Formula  Symmetry  Method  Resistivity times mean free path [×10⁻¹⁶ Ω m²]
cubic Ir₂VGe  Fm3̄m  ML-r2SCAN meta-GGA  16.1
orthorhombic K₂Pt₂In  Immm  ML-r²SCAN+rVV10  21.8
AuAl2  C2  ML-r2SCAN meta-GGA  13.2
Ti2FeRuSn2  R3m  ML-r2SCAN meta-GGA  51.4